formula	symmetry	system	method	remark	result
double perovskite Sr₂EuSbO₆	-	Sr vacancy (V_Sr), at the allowed chemical potentials that minimize its formation energy	ML-r2SCAN with HSE06 band edges	further charges may be stable	formation energy with Fermi level in mid gap 1.86 eV
Pd3Te4	C2/m	(401) surface	ML-DFT (r2SCAN)	-	work function 4.89 eV
Os2LiAl	Fm-3m	(110) surface	ML-DFT (r2SCAN)	-	work function 4.39 eV
non-crystalline Zr₀.₈₁C₀.₀₈N₀.₁₁ (2.215 g/cm3)	-	-	ML-DFT (r2SCAN)	a learned potential made the glass	static dielectric constant 17.4
Ge1 In1 Sc8 Se6	P3	-	ML-r2SCAN+rVV10	-	energy of formation -1.58 eV per atom
Zn(0001) on a polar orthorhombic hafnia-structured HfO₂(100) substrate	-	-	ML-r2SCAN+rVV10 with HSE06 band edges	-	electron barrier 1.45 eV
film of ScAg₄ on AlN(0001)	-	-	ML-r2SCAN with HSE06 band edges	this method failed a lab check	electron barrier 2.59 eV
Cu4 F11 O1	P1	-	ML-r2SCAN+U	-	bulk modulus 47.3 GPa
S9 V2	P-1	substitutional N impurity at the S site (N_S), at the allowed chemical potentials that minimize its formation energy	ML-r2SCAN+rVV10 with HSE06 band edges	further charges may be stable	formation energy with Fermi level in mid gap 2.44 eV
ZrO₂ with a La₃Ba overlayer	-	-	ML-DFT (r2SCAN)	a learned potential made the glass; this method failed a lab check	effective work function 3.55 eV
RbRhF₄·H₂O	C2/c	(10-1) face, from the bulk band edges	ML-hybrid DFT (HSE06)	-	ionization potential 6.69 eV
O3 S3 Sb2 Tb3 Y3	P2₁	O vacancy (V_O)	ML-DD-RSH-CAM	further charges may be stable; 4f levels left out	transition level above valence band (0/-1) 1.02 eV